Co2Ir3Ru2Pt2 in P-42m, (100) surface | ML-r2SCAN meta-GGA | γ_surf 2.62 J/m2
amorphous SiO2/HfO2 with an oxide layer of 75% Sr and 25% Ba | ML-r2SCAN meta-GGA (remark: a learned potential made the glass; this method failed a lab check; the HfO2 is largely crystalline) | threshold-voltage change (ΔV_TH) -1.231 V